{"compound": "SnPt8", "space_group": "I4/mmm, No. 139", "method": "ML-DFT-r2SCAN", "states at Fermi level [per eV per atom]": 1.00}